Estimates for ideal, clean interfaces

Calculations on Pt(001) bonded to HfSiO₄(101) with estimated r2SCAN+rVV10 (remark: this method failed a lab check: a work of adhesion's change between two substrates) yield an interface separation energy of 1.49 J/m^2.
With estimated r2SCAN+rVV10, we obtain for CsICl₂(011̄2) covered by Ti₃AlC₂(0001) (remark: this method failed a lab check: work of separation) a work of separation per unit area of 3.14 J/m^2.